Estimated by a model fitted to DFT

Formula & Theory & Remark & Work of separation [J/m²] \\
\hline
Im3̄m Li(110)/Pm3̄m YAg(111) & ML-r2SCAN+rVV10 & - & 1.43 \\
Cmcm Fe₃Al₂Si₄(021)/Fm3̄m Ag(110) & ML-r2SCAN+rVV10 & - & 2.13 \\
film of Ce(001) on ζ-Fe2N-type Mo₂C(101) & ML-r2SCAN+rVV10 & this method has passed no lab check, and failed one on pairs that react & 3.97 \\
Fm3̄m Al(111)/F4̄3m AlP(111)A & ML-r2SCAN+rVV10 & this method failed a lab check: work of separation & 1.4 \\
Fm3̄m LiI(100)/I4̄3m Ca₄Al₆O₁₃(100) & ML-r2SCAN+rVV10 & - & 0.89 \\
P4₂/n Nb₃Si(100)/P3₁21 GeO₂(011̄1) & ML-r2SCAN+rVV10 & this method failed a lab check: work of separation & 3.04 \\
film of Pt(111) on rock salt-type CaO(110) & ML-r2SCAN+rVV10 & this method failed a lab check: a work of adhesion's change between two substrates & 1.85 \\
P6₃/mmc Ti(0001)/Fm3̄m TbAs(100) & ML-r2SCAN+rVV10 & - & 2.5 \\
Pnma CaZrO₃(100)/Fd3̄m Si(100) & ML-r2SCAN+rVV10 & - & 1.85 \\
P6₃/m Nb₃Se₄(101̄0)/Pm3̄m TmAu(110) & ML-r2SCAN+rVV10 & - & 2 \\
Fd-3m LaRh2(110) on Cmcm ZrSi2(010) & ML-r2SCAN+rVV10 & - & 4.35 \\
Pmc2₁ ScAlN₂(010) [wurtzite (10-10)]/Pnma LaYO₃(100) & ML-r2SCAN+rVV10 & - & 1.84 \\
C2/m Pt3Si(110) on Pmmn CuTe(001) & ML-r2SCAN+rVV10 & - & 0.98 \\
Fm3̄m LaSb(100)/P2₁/m HfS₃(001) & ML-r2SCAN+rVV10 & this method failed a lab check: work of separation & 0.51 \\
Im3̄m Na(110)/F4̄3m AlSb(100) & ML-r2SCAN+rVV10 & this method failed a lab check: work of separation & 0.97 \\
Fm3̄m Ag(110)/R3̄m KLaO₂(0001) & ML-r2SCAN+rVV10 & this method failed a lab check: work of separation & 0.34 \\